Neural-network predictions for real and hypothetical materials (not first-principles results):

Compound	Space group	Case	Method	Remark	Result
Nb3Au2 on GaN(0001)	-	-	ML-r2SCAN with HSE06 band edges	this method failed a lab check	Schottky barrier to the conduction band 0.62 eV
bismuth dioxide (BiO2)	P21	(11-1) face, from the bulk band edges	ML-r2SCAN+rVV10	-	valence band maximum below the vacuum level 6.40 eV
GeLaPd5	P4/mmm	-	ML-r2SCAN	-	room-temperature resistivity 12.3 micro-ohm cm
manganese(II) hexafluoroarsenate (Mn(AsF6)2)	I-42d	-	ML-r2SCAN+U and HSE06	-	high-frequency dielectric constant ε_∞ 1.94